Read every value below as a machine-learned estimate of what the stated method would give, not as a calculation or measurement. Some random noise has been added.

Applied to Ni(001) in contact with SiC(110) (zinc blende structure) across an interface containing C impurities at 4.7e14 cm⁻² (remark: this method failed its lab check), ML-r2SCAN+rVV10 gives the relaxed work of adhesion as about 2.9 J/m2.
The value we adopt for the ML-r2SCAN+rVV10 work of adhesion (energy per area to part the interface into relaxed surfaces, leaving the impurity where the energy is lower) of the W(110)/rock salt-type MgO(110) boundary decorated with 1.0e15 atoms/cm² of Ti (remark: this method failed a lab check: a work of adhesion's change between two substrates) is about 2.53 J/m2.
We report the ML-r2SCAN work of separation after relaxation for Cd(0001) on RhSi(001) (FeSi structure) with H at 11.0 atoms per nm² where the two meet (remark: not checked against measurements) as about 0.48 J/m².
Result for Tl(0001) on delafossite-type PtCoO2(11-20) with an amount of Cl equivalent to 0.75 ML between them (remark: this method has passed no lab check, and failed one on pairs that react), ML-r2SCAN+rVV10 level, work of separation after relaxation: 1.1 J/m².
The ML-r2SCAN number for the relaxed work of separation (impurity left on the energetically preferred surface) of a film of Pd(111) on MoC(10-10) (tungsten carbide structure) with 13.4 atoms/nm² of S at the interface (remark: not checked against measurements) is about 1.3 J/m².
Note that the ML-r2SCAN+rVV10 relaxed interfacial work of separation for the Pt(111)/fluorite-type SrF2(110) boundary decorated with 4.3e14 Cl atoms per square centimetre (remark: this method failed a lab check: a work of adhesion's change between two substrates) is 0.3 J/m².
Here the relaxed work of separation (impurity left on the energetically preferred surface) for Au(001) on MnP-type NiGe(011) with H impurities at 5.6e14 cm⁻² trapped beneath the film (remark: not checked against measurements) is given by ML-r2SCAN as 1.24 J/m².
Method: ML-r2SCAN; property: relaxed separation energy per unit area; structure: the Pb(111)/molybdenum disilicide-type MoSi2(001) interface after the addition of N impurities at 2.9e14 cm⁻² (remark: not checked against measurements); value: 0.8 J/m2.
The ML-r2SCAN relaxed separation work for the Ni(111)/Si3N4(0001) (β-silicon nitride structure) interface after the addition of F at a dose of 1.2e15 cm^-2 (remark: not checked against measurements) is 1.6 J/m2.
This section concerns S-ended 211 MAX-type Ti2SC(0001) coated with Sb(0001), with Cl at 2.14 monolayer coverage at the boundary (remark: not checked against measurements), whose interfacial work of separation in ML-r2SCAN is 0.1 J/m2.
Turning to the Au(111)/TiSi2(010) (C49 structure) interface with 8.0 atoms of B per square nanometre (remark: not checked against measurements), the ML-r2SCAN relaxed work of separation (impurity left on the energetically preferred surface) amounts to 1.32 J/m2.
